Surrogate-model predictions

With ML-r²SCAN+rVV10, we obtain for HfRu(110) grown on strontium fluoride (110) (remark: this method failed a lab check: work of separation) a work of separation of 0.87 J/m².
Calculations on ZrPtGe(001) grown on molybdenum disilicide (110) with ML-r²SCAN+rVV10 yield a work of separation of 3.52 J/m².
Calculations on Pm-3m VIr3(100) on R-3c LaCuO3(01-12) with ML-r²SCAN+rVV10 yield a work of separation of 5.92 J/m².
With ML-r²SCAN+rVV10, we obtain for R-3c Ti2O3(11-20) on I4/mmm TiH2(112) a work of separation of 2.3 J/m².
Calculations on Pnma PtSi(100) on Fm-3m Rh(111) with ML-r²SCAN+rVV10 yield a work of separation of 4.07 J/m².
Calculations on Li2PdO2(011) grown on Bi4O7(010) with ML-r²SCAN+rVV10 yield a work of separation of 1.01 J/m².
With ML-r²SCAN+rVV10, we obtain for cadmium fluoride (111) grown on InGaN2(010) [wurtzite (10-10)] a work of separation of 1.24 J/m².
With ML-r²SCAN+rVV10, we obtain for R-3m Ti5Al2C3(0001) on R-3m Ba2NF(01-12) (remark: this method failed a lab check: work of separation) a work of separation of 0.68 J/m².
With ML-r²SCAN+rVV10, we obtain for HoRh(110) grown on ZnO2H2(001) (remark: this method failed a lab check: work of separation) a work of separation of 2.04 J/m².
With ML-r²SCAN+rVV10, we obtain for ScRh3(100) grown on potassium triselenide (110) (remark: this method failed a lab check: work of separation) a work of separation of 2.05 J/m².
Calculations on dizirconium silicide (001) grown on chromium disilicide (10-10) with ML-r²SCAN+rVV10 (remark: this method failed a lab check: work of separation) yield a work of separation of 4.25 J/m².
Calculations on silicon(110) grown on calcium metaantimonate (10-12) with ML-r²SCAN+rVV10 yield a work of separation of 1.82 J/m².
Calculations on Cmcm ZrGe2(010) on I4/mmm K2HgO2(001) with ML-r²SCAN+rVV10 (remark: this method failed a lab check: work of separation) yield a work of separation of 2.68 J/m².
With ML-r²SCAN+rVV10, we obtain for niobium diboride (11-20) grown on strontium oxide (100) (remark: this method failed a lab check: work of separation) a work of separation of 1.18 J/m².
With ML-r²SCAN+rVV10, we obtain for AgScO2(01-12) grown on bismuth trifluoride (010) a work of separation of 0.96 J/m².
With ML-r²SCAN+rVV10, we obtain for cubic germanium telluride (111) grown on nickel titanate (0001) a work of separation of 1.11 J/m².
Calculations on NbRh3(110) grown on tantalum(100) with ML-r²SCAN+rVV10 yield a work of separation of 5.4 J/m².
Calculations on P63/mmc Ru2B3(10-12) on I41/amd YSi2(001) with ML-r²SCAN+rVV10 yield a work of separation of 3.81 J/m².
With ML-r²SCAN+rVV10, we obtain for Ca3PN(110) grown on silver hexafluoroantimonate (110) a work of separation of 2.2 J/m².
Calculations on protactinium(110) grown on TaMoN(001) with ML-r²SCAN+rVV10 yield a work of separation of 2.95 J/m².
Calculations on iron(100) grown on ruthenium(0001) with ML-r²SCAN+rVV10 yield a work of separation of 4.78 J/m².
Calculations on TbMg(110) grown on palladium sulfide (110) with ML-r²SCAN+rVV10 (remark: this method failed a lab check: work of separation) yield a work of separation of 3.12 J/m².
With ML-r²SCAN+rVV10, we obtain for tungsten carbide (10-10) grown on magnesium aluminate (100) (remark: this method failed a lab check: work of separation) a work of separation of 1.38 J/m².
Calculations on strontium hafnate (001) with a cobalt aluminide (110) overlayer with ML-r²SCAN+rVV10 (remark: this method failed a lab check: a work of adhesion's change between two substrates) yield a work of separation of 1.43 J/m².